# Learned estimates of DFT results for possibly hypothetical materials

With ML-r²SCAN+rVV10, we obtain for a-C<sub>67</sub>Si<sub>33</sub> (mass density 2.924 g cm⁻³) (remark: a learned potential made the glass) a modulus of elasticity of 311 GPa. Calculations on ClNbS<sub>5</sub>Se<sub>2</sub> [R3m, #160] with ML-HSE06+D3 yield an estimated VBM–CBM gap of 1.79 eV. Calculations on Pt2AuS4 [P2/m] with ML-HSE06 with spin-orbit coupling yield an estimated VBM–CBM gap of 0.79 eV. Calculations on Mg substituting for Cu in CuGePS [R3m, #160] with ML-DFT-HSE06 (remark: further charges may be stable) yield an E(+/0) - E<sub>VBM</sub> of 0.57 eV. Calculations on a-Hf<sub>16</sub>Se<sub>49</sub>Te<sub>31</sub>S<sub>4</sub> with ML-r²SCAN+rVV10 (remark: a learned potential made the glass) yield a modulus of elasticity of 23.5 GPa. Calculations on the (210) surface of ScTi2Cd [Fm-3m] with ML-DFT-r2SCAN yield a work function φ of 3.57 eV. Calculations on Pt5InAs [P4/mmm] with ML-DFT-r2SCAN yield a bulk resistivity at room temperature of 17.5 μΩ·cm. Calculations on the RhGe/ZnO(10-10) contact with ML-r²SCAN with HSE06 band edges (remark: this method failed a lab check) yield a φ<sub>Bn</sub> of 0.01 eV. With ML-r²SCAN on a learned potential's paths, we obtain for V<sub>Y</sub> migration in CaGe<sub>2</sub>Y [Cmcm, #63] (path: the easiest) a migration energy of 1.98 eV. Calculations on ReTiW<sub>2</sub> (110) [F-43m, #216] with ML-DFT-r2SCAN yield a work function φ of 4.74 eV. Calculations on P substituting for Se in MnSe<sub>3</sub>Zr [Pca2<sub>1</sub>, #29] with ML-r²SCAN+rVV10 with HSE06 band edges (remark: further charges may be stable) yield an acceptor ionization energy (0/-) of 0.11 eV. With ML-r²SCAN with HSE06's shift, we obtain for amorphous 27.4Al<sub>2</sub>O<sub>3</sub>–20.7Y<sub>2</sub>O<sub>3</sub>–32.6SiO<sub>2</sub>–19.3TiO<sub>2</sub> (mol%) (remark: a learned potential made the glass; this method failed a lab check) an estimated Tauc gap of 4.55 eV. Calculations on the (211) surface of Ti2In [I4/mmm] with ML-DFT-r2SCAN yield a work function φ of 3.93 eV. Calculations on the NiSi<sub>2</sub>/AlGaAs<sub>2</sub>(110) contact with ML-DFT-r2SCAN yield an interface energy per unit area of 0.97 J m-2. With ML-DFT-r2SCAN, we obtain for the (0001) surface of Ba2MnReO6 [P-6m2] a work function φ of 2.26 eV. With ML-DFT-HSE06, we obtain for S on P's site in CaBeAsP [P21/m] (remark: further charges may be stable) an E(+/0) - E<sub>VBM</sub> of 0.45 eV. With ML-DFT-r2SCAN, we obtain for Al<sub>8</sub>Cu<sub>23</sub>Mg [Fm-3m, #225] a shear modulus of 46.8 GPa. Calculations on the (11-26) surface of Hf4Ti3ZnNi4 [P6/mmm] with ML-DFT-r2SCAN yield a surface energy γ of 2.13 J m-2. With ML-DFT-r2SCAN, we obtain for rhenium in tantalum at 500 K a GB segregation free energy of -0.16 eV. Calculations on Ru<sub>3</sub>Zr in contact with a-SiO<sub>2</sub> with ML-DFT-r2SCAN (remark: a learned potential made the glass) yield a work of separation with slabs frozen at the interface geometry of 1.69 J m-2. Calculations on Ba2Cu2O5 [P1] with ML-r²SCAN0 yield an estimated VBM–CBM gap of 2.80 eV. Calculations on Bi2CuS [Cmcm] with ML-DFT-r2SCAN yield an estimated VBM–CBM gap of 0.00 eV. With ML-r²SCAN on a learned potential's paths, we obtain for V<sub>O</sub> migration in Fe<sub>5</sub>Ge<sub>3</sub>O [P6<sub>3</sub>/mcm, #193] (path: the easiest) a migration energy of 1.48 eV. With ML-DFT-r2SCAN, we obtain for Cr<sub>3</sub>InPt<sub>12</sub> [P4/mmm, #123] an incompressibility of 233 GPa.